These calculated values have been blurred a little, so none is exact.

The approximate r2SCAN value of the binding energy Eb for B_Si (q = -1) + v_Si (q = 0) → (B_Si-v_Si) (q = -1) (positive means attraction) for B on Si's site next to a vacancy of Si in 4H-SiC (P63mc) (remark: B_Si–v_Si can rearrange into a lower defect; v_Si can rearrange into a lower defect) is 0.80 eV.
The approximate r2SCAN+rVV10 work of separation for hexagonal beryllium oxide (11-20) on rhombohedral germanium telluride (11-20) is 0.1 J m-2.
Property: charge-state transition level (-/3-) referenced to the VBM; system: the v_As–Ga_As pair in zinc blende GaAs (remark: Ga_As–v_As(-3) can rearrange into a lower defect; Ga_As–v_As can rearrange into a lower defect); approximate HSE06 value: 1.3 eV.
System: Cl in an interfacial interstitial site of the Si-on-Si0.75Ge0.25(001) heterostructure (sheet concentration of 1.66×10¹⁴ atoms/cm²) (remark: the alloy is an ordered stand-in); functional: approximate HSE06; segregation energy from bulk Si: -0.07 eV.
The metastable charge-state transition level (2-/3-) under the CBM that approximate HSE06 assigns to the O_i–O_i pair in HfZrO4 (Pc, ordered alloy) is 2.98 eV.
This section concerns Al incorporated on Ge or Si sites at the boundary between the Ge layer and the underlying Si(110) (sheet concentration of 1.59×10¹⁴ atoms/cm²), whose segregation energy from bulk Si in approximate r2SCAN is about -0.57 eV.
